Estimates, from a fitted model

Each compound, then its ML-estimated energy of formation [eV/atom]
Er2MnBi4: -0.55
Sc3S4: -2.20
SrCeS3: -2.27
Sc6Tl3Co6Te14: -0.75
TiZn12: -0.12
lutetium(III) bromide (R-3): -2.12
Rb3CdCoCl7: -1.75
GdTe2: -1.35
Ce0.6La0.4O1.9: -3.79
Na2TcF6: -2.74
KBiCl4: -1.45
Li4Mn3SO10: -2.14
CoTiH6: -0.05
Cr3Hg: 0.17
NaTlCl4: -1.24
Na3KS2: -1.30